Machine-learning estimates, not calculations

compound, method, remark, W_sep [J/m^2]
Pm-3m YMg(100) on Pnma MoO3(100), ML-predicted r2SCAN+rVV10, this method failed a lab check: work of separation, 5.95
Na (111) (Im-3m) covered by Zr3O (0001) (R-3c), ML-predicted r2SCAN+rVV10, -, 1.32
P2/c MgWO4(010) on C2/c BiO2(11-1), ML-predicted r2SCAN+rVV10, -, 0.54
Ag2F (10-10) (P-3m1) covered by Co (0001) (P63/mmc), ML-predicted r2SCAN+rVV10, -, 1.81
P4/mmm FePd(001) on P-43m Cu3NbSe4(100), ML-predicted r2SCAN+rVV10, this method failed a lab check: work of separation, 2.09
CoF2 (100) (P42/mnm) covered by Rh (111) (Fm-3m), ML-predicted r2SCAN+rVV10, this method failed a lab check: work of separation, 0.73
Be (10-10) (P63/mmc) covered by ZrN (100) (Fm-3m), ML-predicted r2SCAN+rVV10, -, 2.14
BaO2 (001) (I4/mmm) covered by RbN3 (001) (I4/mcm), ML-predicted r2SCAN+rVV10, -, 0.36
Pd (001)–HfO2 (100) (polar orthorhombic hafnia type) interface, ML-predicted r2SCAN+rVV10, this method failed a lab check: a work of adhesion's change between two substrates, 1.36
Zn (0001)–calcite-structured CaCO3 (10−14) interface, ML-predicted r2SCAN+rVV10, this method failed a lab check: a work of adhesion's change between two substrates, 0.41
Pd3Sn (111) (Pm-3m) covered by SrAg5 (0001) (P6/mmm), ML-predicted r2SCAN+rVV10, -, 2.4
SrF2 (110) (Fm-3m) covered by ThGe (100) (Fm-3m), ML-predicted r2SCAN+rVV10, this method failed a lab check: work of separation, 0.66
Sn (110) (I41/amd) covered by CoSn2 (100) (I4/mcm), ML-predicted r2SCAN+rVV10, -, 1.28
I4/mmm WSi2(101) on Im-3m Li(111), ML-predicted r2SCAN+rVV10, -, 2.48
Zr (0001)–ruthenium diboride-structured RuB2 (110) interface, ML-predicted r2SCAN+rVV10, "this method has passed no lab check, and failed one on pairs that react", 5.11
Li (100) (Im-3m) covered by TaB2 (0001) (P6/mmm), ML-predicted r2SCAN+rVV10, -, 3.43
TiRu (110) (Pm-3m) covered by YRh2 (111) (Fd-3m), ML-predicted r2SCAN+rVV10, -, 3.45
Fm-3m YP(100) on I41/amd Mo2N(001), ML-predicted r2SCAN+rVV10, -, 1.9
P4/mbm Mo3B2(100) on Pnma CaH2(011), ML-predicted r2SCAN+rVV10, this method failed a lab check: work of separation, 2.64
Li3Sb (100) (Fm-3m) covered by ErAs (100) (Fm-3m), ML-predicted r2SCAN+rVV10, this method failed a lab check: work of separation, 0.91
Mg2PN3 (100) (Cmc21) covered by SiS2 (100) (Ibam), ML-predicted r2SCAN+rVV10, -, 0.33
P213 CoSi(110) on R-3m RbSmSe2(0001), ML-predicted r2SCAN+rVV10, this method failed a lab check: work of separation, 0.37
ThSe (100) (Fm-3m) covered by MoP (0001) (P-6m2), ML-predicted r2SCAN+rVV10, -, 2.7
TaN (11-20) (P-6m2) covered by Pt3Ge2 (100) (Pnma), ML-predicted r2SCAN+rVV10, -, 3.29